Estimated by a model fitted to DFT

* wurtzite AlN (P63mc), Br on N's site next to a vacancy of Al: ML-predicted HSE06 (remark: shallow levels aren't counted) donor level (0/+) above Ev 1.82 eV
* ZrO2 (P42/nmc), B migration by the interstitial mechanism, tetragonal, charge +1: ML-r2SCAN migration barrier 1.3 eV
* monoclinic HfO2, W-Fe pair (WHf–FeHf): surrogate HSE06 binding energy for (Fe_Hf–W_Hf)⁻ formed from Fe_Hf²⁻ + W_Hf⁺ (> 0 is attractive) 0.64 eV
* monoclinic HfZrO4 (hafnium zirconium oxide) (Pc), Na-Ga pair (NaHf–GaHf), an ordered alloy: ML-estimated HSE06 (remark: shallow levels aren't counted) transition level (4−/2−) above Ev 1.97 eV
* ZnTe (zinc telluride), P-Nb pair (PTe–NbZn): ML-HSE06 binding energy for Fermi level at the valence band maximum (> 0 is attractive) 0.62 eV
* GaN (gallium nitride), P-Nb pair (PN–NbGa): ML-predicted HSE06 (remark: shallow levels aren't counted) double donor level (+/2+) below Ec 1.19 eV
* cubic diamond (C), vanadium at an interstitial site next to a substitutional Au atom: ML-estimated HSE06 binding energy for (Au_C–vanadium_i)⁻ formed from Au_C²⁻ + vanadium_i⁺ (> 0 is attractive) 5.53 eV
* Si, Cr-Ru pair (Cr_i–Ru_Si): ML-predicted HSE06 (remark: shallow levels aren't counted) donor level (0/+) above Ev 0.51 eV
* ceria (CeO2) (Fm-3m), La on Ce's site next to Mg on Ce's site: ML-predicted HSE06 binding energy for Fermi level in the middle of the gap (> 0 is attractive) 0.08 eV
* 4H-SiC (P63mc), Al on Si's site next to interstitial Be: ML-HSE06 binding energy for Fermi level at the valence band maximum (> 0 is attractive) 1.4 eV
* alpha-quartz SiO2, Sc-Ba pair (ScSi–BaSi): estimated HSE06 (remark: shallow levels aren't counted) acceptor level (−/0) above Ev 2.13 eV
* cubic Sc2O3, Cl-Cu pair (Cl_i–Cu_Sc): ML-estimated HSE06 binding energy for Fermi level at the conduction band minimum (> 0 is attractive) 0.43 eV
* bulk 2H-WS2, Cr_i migration, neutral charge state: ML-HSE06 migration barrier 1.1 eV
* BAs (F-43m), Zr migration by the vacancy mechanism, zinc-blende, on B's site, paired with a vacancy of B, charge 0: ML-predicted r2SCAN migration barrier 3.98 eV
* orthorhombic Si2N2O (Cmc21), vacancy-O pair (VO–ON): ML-HSE06 binding energy for (O_N–V_O)³⁺ formed from O_N⁺ + V_O²⁺ (> 0 is attractive) -1.28 eV
* Ge, Na at an interstitial site next to a substitutional vanadium atom: ML-predicted HSE06 (remark: shallow levels aren't counted) transition level (0/2+) above Ev 0.08 eV